Neural-network predictions for real and hypothetical materials.

compound, space group, functional, width of the energy range where the principal components of Re ε differ in sign [eV]
Sr2Rh5O9, P4/mmm, ML-r2SCAN, 0.238